Values estimated by a neural network

Zn–Te glass (17 at.% Zn and 83 at.% Te)
functional: ML-r2SCAN
remark: a learned potential made the glass
static dielectric constant: 31.0

amorphous Y59Ta41 oxide
functional: ML-r2SCAN
remark: a learned potential made the glass
static dielectric constant: 19.5